Surrogate-model predictions

According to ML-estimated HSE06, Pt in interstitial configuration in the 0 charge state in GaSb (zinc-blende) has a long-range migration barrier of 0.48 eV. At the ML-HSE06 level, the +3 state of Ga in interstitial configuration in diamond shows a rate-limiting migration barrier of 2.26 eV. According to surrogate r2SCAN, the -3 state of N interstitial in HfO2 (monoclinic) has a long-range migration barrier of 2.32 eV. According to ML-r2SCAN, N on O moving with a neighbouring V_O with charge +3 in SrTiO3 (I4/mcm) (tetragonal) has a migration barrier of 1.06 eV. According to estimated r2SCAN, interstitial N in charge state -1 in Al2O3 (R-3c) (corundum) has an energy barrier for diffusion (excluding formation) of 1.84 eV. According to ML-predicted HSE06, Te on interstitial sites in charge state 0 in rutile TiO2 has a migration enthalpy of 1.09 eV. At the ML-estimated r2SCAN level, Zr in interstitial configuration in the +4 charge state in rhombohedral LiTaO3 shows an activation energy for migration of 2.54 eV. At the ML-estimated r2SCAN level, Hf on interstitial sites with charge +4 in ZnS (F-43m) (zinc-blende) shows a long-range migration barrier of 1.84 eV. According to ML-estimated HSE06, mobile interstitial Cr, q = +1 in Cu2O (cuprite) has a migration energy of 0.59 eV. At the ML-HSE06 level, the interstitial Zn atom with charge +2 in ZrSiO4 (zircon-type) shows a migration barrier of 0.1 eV. At the estimated r2SCAN level, Ti_Cd–V_Cd pair, q = 0 in CdTe (F-43m) (zinc-blende) shows a long-range migration barrier of 1.33 eV. According to estimated HSE06, interstitially diffusing Hf in the +4 charge state in Si3N4 (P63/m) (β-phase) has a migration barrier of 0.83 eV.